Formula, Space group, System, Theory, Remark, Transition level above valence band (0/-1) [eV]
Mg2Co2S5, P-3m1, Li substitutional on Mg (LiMg), ML-r2SCAN+rVV10 with HSE06 band edges, further charges may be stable, 0.28
Ca2Mo3O8, P63mc, O vacancy, ML-r2SCAN with HSE06 band edges, further charges may be stable, 2.41
Dy3Ta2AsO12, P422, Ta interstitial (Ta_i), ML-DD-RSH-CAM, further charges may be stable; 4f levels left out, 5.33
Ga4SiO8, C2/m, Mg substitutional on Ga (MgGa), ML-DD-RSH-CAM, further charges may be stable, 2.11
S (sulphur), P3121, substitutional F (FS), ML-r2SCAN+rVV10 with HSE06 band edges, further charges may be stable, 1.31
Cd3BeTe4, I-42m, Li substitutional on Cd (LiCd), ML-r2SCAN+rVV10 with HSE06 band edges, further charges may be stable, 0.06
Zn2SnSiN4, Pmn21, Al substitutional on Sn (AlSn), ML-r2SCAN with HSE06 band edges, further charges may be stable, 0.37
SrLa2O4, Pnma, Sr-on-La antisite defect (SrLa), ML-r2SCAN with HSE06 band edges, further charges may be stable, 0.82
ordered BaSe0.8S0.2, Immm, K substitutional on Ba (KBa), ML-r2SCAN+rVV10 with HSE06 band edges, further charges may be stable, 0.34
CaH2P2O7 (calcium dihydrogen diphosphate), C2/c, N substitutional on O (NO), ML-HSE06 hybrid DFT, further charges may be stable, 2.56
Ge3N4, P63/m, Pt on Ge's site, ML-r2SCAN with HSE06 band edges, further charges may be stable, 2.13
SbOF (antimony(III) oxyfluoride), Pnma, As substitutional on O (AsO), ML-DD-RSH-CAM, further charges may be stable, 2.50
Ba4Ca7BeO12, P21, Pd substitutional on O (PdO), ML-r2SCAN with HSE06 band edges, further charges may be stable, 2.83
SrIn2Te3Se, P1, N substitutional on Se (NSe), ML-HSE06 hybrid DFT, further charges may be stable, 0.47
Li2Mg2(SO4)3, Pbcn, P substitutional on Mg (PMg), ML-HSE06 hybrid DFT, further charges may be stable, 5.58
Mg2(BO3)Cl, Pnma, Cl vacancy (VCl), ML-r2SCAN with HSE06 band edges, further charges may be stable, 5.27
Sb2Te3, R-3m, Sb vacancy, ML-HSE06 hybrid DFT, further charges may be stable, 0.00
SbPS4 (antimony thiophosphate), P-1, Sb-on-S antisite defect (SbS), ML-HSE06 hybrid DFT, further charges may be stable, 1.32
NaZr2N3, C2/m, Ni on Na's site, ML-HSE06 hybrid DFT, further charges may be stable, 1.85
Zn3BeTe4, I-42m, Nd substitutional on Zn (NdZn), ML-HSE06 hybrid DFT, further charges may be stable; 4f levels left out, 2.25
Ca2ZrTiSi2O10, P-1, Li substitutional on Ca (LiCa), ML-DD-RSH-CAM, further charges may be stable, 2.40
Sc2AlV3Si3O18, I-42d, O vacancy, ML-r2SCAN with HSE06 band edges, further charges may be stable, 3.98
BaGeS3, Pnma, Ge-on-S antisite defect (GeS), ML-r2SCAN+rVV10 with HSE06 band edges, further charges may be stable, 2.01
PrN (praseodymium mononitride), P2/m, Si substitutional on N (SiN), ML-r2SCAN with HSE06 band edges, further charges may be stable; 4f levels left out, 0.65
BeCdSi2Sb4, I-4, Al substitutional on Sb (AlSb), ML-r2SCAN with HSE06 band edges, further charges may be stable, 0.12
WMoS4, P-3m1, Mn on Mo's site, ML-r2SCAN+rVV10 with HSE06 band edges, further charges may be stable, 0.74
MgCN2 (magnesium cyanamide), P63/mmc, S substitutional on N (SN), ML-HSE06 hybrid DFT, further charges may be stable, 3.00
Mg2Zn3TeS4, I-4m2, S vacancy, ML-DD-RSH-CAM, further charges may be stable, 2.64
Sr2GaTaO6 (strontium gallium tantalate), I4/m, Li substitutional on Sr (LiSr), ML-r2SCAN with HSE06 band edges, further charges may be stable, 0.75
TlSr(NO2)3, R3, Sr-on-Tl antisite defect (SrTl), ML-r2SCAN with HSE06 band edges, further charges may be stable, 3.45
NaTaO3 (sodium tantalum oxide), Pm-3m, O vacancy (VO), ML-r2SCAN with HSE06 band edges, further charges may be stable, 3.89
Tl2TcF6, P-3m1, interstitial F, ML-DD-RSH-CAM, further charges may be stable, 2.78